compound & space group & theory & bulk modulus [GPa] \\
\hline
Au2CuY & P4/mmm, #123 & ML-r2SCAN meta-GGA & 108 \\
Ce5SeS5 & C2/m, #12 & ML-r2SCAN meta-GGA & 60 \\
O6IrSn & I4/mmm & ML-r2SCAN meta-GGA & 128 \\
Ti5Mn3Li4O16 & Cm, #8 & ML-r²SCAN+U & 126 \\